Q: What does ML-DFT-r2SCAN give for Sc6SiCu26Al3 in P-4m2?
A: The bulk modulus is 132 GPa.

Q: What does ML-DFT-r2SCAN give for MgMnAg in P2<sub>1</sub>/m, #11?
A: The bulk modulus is 69 GPa.

Q: What does ML-r²SCAN+rVV10 give for NbMoInB<sub>2</sub> in Immm, #71?
A: The bulk modulus is 166 GPa.

Task: estimate the ML-DFT-r2SCAN result for Sr<sub>4</sub>Mo<sub>3</sub>O<sub>10</sub> in Immm, #71.
Answer: bulk modulus 166 GPa